* Ca5Si2O8F2 [P21/c]: ML-DFT-r2SCAN high-frequency dielectric constant 2.83
* La(001) on BaO(110) (rock salt structure): ML-r2SCAN+rVV10 with HSE06 band edges n-type Schottky barrier height -0.15 eV
* MgPdO3 (magnesium palladium oxide) [P-31c], (0001)-oriented surface: ML-r2SCAN+rVV10 ionization energy 7.83 eV
* KCl (100) on an orthorhombic BaTiO3 (010) substrate: ML-r2SCAN+rVV10 with HSE06 band edges valence band offset of the film with respect to the substrate -0.93 eV
* Tb2GeBr2 [R-3m]: ML-r2SCAN+D4 shear modulus G 16.2 GPa
* a-HfO2 with a NiW overlayer: ML-DFT-r2SCAN (remark: a learned potential made the glass) W_sep (unrelaxed) 2.43 J/m^2
* CaFeAs2 (calcium iron arsenide) [P21/m]: ML-DFT-HSE06 predicted bandgap 0.00 eV
* a-Si0.85Sn0.09Al0.06Ox: ML-r2SCAN+rVV10 (remark: a learned potential made the glass) formation energy relative to the pure elements -2.83 eV per atom
* Cs4Si2Te12As6O3 [C2/m]: ML-HSE06+D3 (remark: without LO-TO splitting) maximum zone-center phonon frequency (no LO-TO splitting) 999 cm-1
* amorphous Al50Hf35Si15 oxide: ML-r2SCAN with HSE06's shift (remark: a learned potential made the glass; this method failed a lab check) predicted E_Tauc 5.92 eV
* (102)-oriented gallium vanadate surface [P21212]: ML-r2SCAN+rVV10 ionization energy 8.10 eV
* Na2CaCdF6 [P21/c]: ML-DFT-r2SCAN (remark: without LO-TO splitting) maximum zone-center phonon frequency (no LO-TO splitting) 470 cm-1
* iridium triphosphide [Im-3], Ir_P–P_Ir double antisite, charge: 0: ML-DFT-r2SCAN E_f (close antisite pair) 5.47 eV
* Ti2SnO (titanium tin oxide) [P63/mmc]: ML-DFT-r2SCAN ΔHf -1.42 eV per atom
* a-Si0.73Mg0.16Ta0.11O1.9: ML-DFT-r2SCAN (remark: a learned potential made the glass) predicted electronic band gap taking tail states into account 3.95 eV
* AlZn2GaSb2Te2 [F222], (110) surface: ML-r2SCAN+rVV10 γ_surf 0.59 J/m^2